Output of a DFT surrogate:

A neutral O vacancy in YRhMoO6 (space group P21/c) (O-rich) was studied in ML-r2SCANh, where its ΔEf equals 3.42 eV.
Within ML-HSE06 + SOC, In0.75Ga0.25As0.1875P0.8125/In0.5625Al0.0625Ga0.375As, strained to GaSb (110) (remark: this method failed a lab check) is found to have a valence band offset of In0.75Ga0.25As0.1875P0.8125 with respect to In0.5625Al0.0625Ga0.375As of -0.20 eV.
The (130) surface of Hf4LaCu2 (space group Cmcm) was studied in ML-RPBE, where its hydrogen adsorption energy calculated with the RPBE functional equals -0.96 eV.
tetragonal Cr3Ge2 (211) (space group P4/mbm, tetragonal) was studied in ML-GGA-PBEsol, where its vacuum work function equals 4.61 eV.
Ba0.5Sr0.5Ti0.5Ge0.5O3/Sr0.5Ca0.5ZrO3, strained to SrTiO3 (001) was studied in an ML model of a dielectric-dependent hybrid + SOC (remark: this method failed a lab check), where its valence band offset of Ba0.5Sr0.5Ti0.5Ge0.5O3 with respect to Sr0.5Ca0.5ZrO3 equals 0.52 eV.
triclinic Cs21Tl3Fe8I32F8 (space group P-1, triclinic) was studied in ML-r2SCAN+U, where its electron effective mass m* equals 16.7 m₀.
Within an ML model of a learned potential, a-Se0.89Te0.04S0.04Ga0.03 is found to have a ρ of 4.10 g/cm3.
amorphous Si87Ti13 oxide was studied in ML-r2SCAN with HSE06's shift (remark: a learned potential made the glass; this method failed a lab check), where its predicted Tauc gap energy ET equals 5.14 eV.
Within ML-r²SCAN, hexagonal TaWN2 (space group P6_3/mmc, hexagonal) is found to have a resistivity ρ at 300 K of 25.0 uOhm cm.
the rhombohedral YOF (0001)/cubic MgAl2O4 (111) interface was studied in ML-r2SCAN+rVV10 (remark: this method failed a lab check), where its work of interfacial separation equals 1.47 J/m2.
Within ML-r2SCAN+rVV10 with HSE06 band edges, a L12 NbIr3 (110) contact to orthorhombic PbS (111) (remark: this method failed a lab check) is found to have an n-type SBH of 0.30 eV.
Within ML-r2SCAN+U and PBEsol+U, orthorhombic Ra2CoO4 (space group Pnma, orthorhombic) is found to have a static dielectric constant κ of 18.2.
Within ML-HSE, rhombohedral AuCrS2 (space group R3m, rhombohedral) is found to have a predicted energy band gap of 1.76 eV.
Within ML-r²SCAN, monoclinic CoPd3F8 (space group Cm, monoclinic) is found to have an electronic dielectric constant of 4.12.
monoclinic NaNi2CoO4 (space group P2/m, monoclinic) was studied in ML-r2SCAN+U, where its electron effective mass m* equals 1.32 m₀.
The point defect Fe_Si in orthorhombic Sr2Si5N8 (space group Pmn2_1, orthorhombic) (growth conditions giving the lowest defect formation energy) was studied in ML-r2SCAN with HSE06 band edges (remark: further charges may be stable), where its defect formation energy E^f for a mid-gap Fermi level equals 1.57 eV.